These calculated values have been blurred a little, so none is exact.

Result for the CrGe/Si(111) interface, approximate r2SCAN with HSE06 band edges level, electron barrier: about 0.57 eV.
Modelling the TiH2/AlN(000-1) interface (remark: this method failed its lab check) with approximate r2SCAN with HSE06 band edges, one finds that the electron barrier is 0.5 eV.
Going by approximate r2SCAN with hybrid band edges, the electron barrier for GaN with a B0.7Sc0.3O0.91N0.39 overlayer (remark: a learned potential made the glass; this method failed a lab check: barrier for electrons) should be 3.07 eV.
Turning to Ta dissolved in Ag at 500 K, the approximate DFT-r2SCAN segregation energy at the deepest site amounts to -0.04 eV.
Applied to BP(100) deposited on PbTe(100), approximate r2SCAN+rVV10 with HSE06 band edges gives the valence offset (film less substrate) as about -0.3 eV.
Result for the complex formed by interstitial lithium and a carbon dopant on an oxygen site in monoclinic hafnia, approximate PBE0 level, transition level above valence band (+1/0): about 3.22 eV.
